Properties predicted by machine learning for possibly hypothetical materials (not calculations)

formula, space group, case, functional, remark, result
amorphous Si0.9Ca0.1O1.9–Si interface, -, -, ML-r2SCAN with hybrid band edges, a learned potential made the glass; this method failed a lab check, conduction band discontinuity (barrier for electrons) 2.79 eV
La2Rh2Ga (310) surface, "C2/c, monoclinic", -, ML-DFT (r2SCAN), -, γ_surf 1.01 J m-2
"melt-quenched amorphous Mg-Si-O-N (cation ratio Mg:Si = 52:48, N/(N+O) = 0.15)", -, -, ML-DFT (r2SCAN), a learned potential made the glass, static dielectric constant 8.0
Rb24Ga32Ag3Au21 (20-1) surface, "C2, monoclinic", -, ML-DFT (r2SCAN), -, γ_surf 0.30 J m-2
Ag2Hf3O6(O2), "P-1, triclinic", (001) facet, ML-DFT (r2SCAN), -, ionization energy 6.42 eV
CuNb3O8, P21/c, S on O's site, ML-hybrid DFT (HSE06), further charges may be stable, charge-state transition level (-1/0) referenced to the VBM 1.13 eV
Y2TcPt9, "Cmmm, orthorhombic", -, ML-DFT (r2SCAN), -, plasma energy ħω_p 3.54 eV
KGaSiO4, "Pnma, orthorhombic", -, ML-DFT (r2SCAN), -, "isotopically pure average lattice thermal conductivity at 300 K (r2SCAN, BTE) 1.97 W/m-K"
Sc5Si3/InGaAs2(001) Schottky junction, -, -, ML-DFT (r2SCAN), -, γ_int -0.62 J m-2
hexagonal Hf2S(0001) on top of rhombohedral FeBO3(0001), -, -, ML-r2SCAN+rVV10 with HSE06 band edges, this method failed a lab check, electron Schottky barrier 0.94 eV
MgLa2O4, "R-3m, rhombohedral", -, ML-r2SCAN+rVV10, -, static k value 31.9
C17H16P2Se3, "P1, triclinic", -, ML-r2SCAN+rVV10, -, hole mass 6.2 m₀
Mn4Cr8Ga3Ge, "R-3m, rhombohedral", -, ML-DFT (r2SCAN), -, modulus of elasticity in shear 65 GPa
MgSe, "P6_3mc, hexagonal", "F at the Se position (F(Se)), at the chemical potential limit most favorable to the defect", ML-r2SCAN with HSE06 band edges, further charges may be stable, formation energy with the Fermi level at midgap 0.92 eV
Li2TlCrF8 (511) surface, "Cmmm, orthorhombic", from the bulk band edges, ML-hybrid DFT (HSE06), -, ionization energy 8.99 eV
ordered Rb0.5Na0.5ReO4 (11-1) surface, "C2/m, monoclinic", -, ML-RPBE, -, CO adsorption energy (RPBE) -0.14 eV
"melt-quenched amorphous Ge–As–Se–S (7 at.% Ge, 39 at.% As, 44 at.% Se and 10 at.% S)", -, -, ML-r2SCAN+D3, a learned potential made the glass, estimated band gap excluding tail states 1.74 eV
ZrRu/O-terminated diamond(001) Schottky junction, -, -, ML-r2SCAN with HSE06 band edges, this method failed a lab check, electron Schottky barrier 3.83 eV
Ti3Te2Ru3S11O12, P-1, "Ti and Ru on each other's sites, charge: 0", ML-r2SCAN+U, -, total energy change on exchanging the positions of two nearby atoms 0.57 eV
monolayer PbI2 on graphite, -, -, ML-r2SCAN+rVV10 with HSE06 band edges, this method failed a lab check, electron Schottky barrier 0.23 eV
Cu3Au(111) coating on MoB2(01−12), -, -, ML-r2SCAN+rVV10, this method failed a lab check, work of separation 3.08 J m-2
Cd(10-10)/1L BiOI, -, -, ML-r2SCAN+rVV10, -, work of adhesion W_adh for rigid separation 0.30 J m-2
"melt-quenched amorphous Ti–Ge–Te (35 at.% Ti, 6 at.% Ge and 59 at.% Te)", -, -, ML-r2SCAN+rVV10, a learned potential made the glass, ΔEf -0.42 eV per atom
AcCeTh6N12, "P2_1/c, monoclinic", -, ML-DFT (r2SCAN), -, estimated band gap 0.67 eV